The numbers that follow are not calculations or measurements: all are machine-learned estimates of what the specified method would give. Some random noise has been added.

In surrogate HSE06, the interstitial-to-cluster binding energy associated with Cl at an interstitial site trapped by a cluster of one S substituted next to a vacancy in silicon (remark: all defects neutral) is 3.9 eV.
Applied to amorphous Al2O3 on Si(001) with the Pd_i defect at the interface (remark: an idealized interface; a learned potential made the glass), surrogate r2SCAN gives the energy of segregation (dopant at the optimal interface site minus dopant in the semiconductor) as -0.49 eV.
Note on N on a host lattice site at the Y3Si5/SiGe(001) interface (remark: an idealized interface): best-site segregation energy with surrogate r2SCAN is -2.7 eV.
The table lists the surrogate r2SCAN segregation energy (dopant energy at the best interface site minus that inside the semiconductor) for Zn on a host lattice site sitting between the ErAu film and the SiGe(110) surface (remark: an idealized interface) as -1.4 eV.
The surrogate HSE06 incremental binding energy (separate cluster and interstitial minus the combined complex, all neutral) for Ag at an interstitial site added to a vacancy decorated with one Sn on adjacent substitutional sites in Ge is about 2.98 eV.
System: Bi(0001) on molybdenum disilicide-type MoSi2(101) with Cl at 1.75 monolayer coverage trapped beneath the film (remark: this method has passed no lab check, and failed one on pairs that react); functional: surrogate r2SCAN+rVV10; work of separation after relaxation: 0.5 J/m2.
For the dopant-decorated vacancy Bi2V in Ge with the Al_i defect attached (remark: all defects neutral), surrogate HSE06 gives the incremental interstitial binding energy as 3.62 eV.
For a system consisting of the 1NN complex of an extra Mn atom between lattice sites with an interstitial S atom in silicon, the surrogate HSE06 pair binding strength (energy by which the neutral pair lies below its separate neutral constituents) is 1.44 eV.
The value we adopt for the surrogate r2SCAN bulk-to-interface segregation energy of an interface between ZrGe2 and SiGe(110) containing an interstitial Ti atom (remark: an idealized interface) is about -2.1 eV.
We consider the defect in germanium made by adding an extra Zr atom between lattice sites to the Sb4V cluster, for which the surrogate HSE06 interstitial binding energy (relative to the existing neutral cluster and a distant neutral interstitial, positive if bound) is about 1.8 eV.
The surrogate r2SCAN+rVV10 functional places the work of adhesion (energy per area to part the interface into relaxed surfaces, leaving the impurity where the energy is lower) for the Mo(110)/C-ended W2C(110) (ζ-Fe2N structure) boundary decorated with an amount of N equivalent to 2/3 ML (remark: this method has passed no lab check, and failed one on pairs that react) at 2.6 J/m2.
Based on surrogate HSE06, the total binding energy (neutral cluster relative to all its separate neutral parts, positive if bound) for a single GeC3V defect in Si (Fd-3m) is estimated at 1.6 eV.
For interstitial W with one Nb atom in an interstitial position as its nearest neighbour in ZrO2 (remark: all defects neutral), we find the surrogate HSE06 binding energy to be about 0.2 eV.
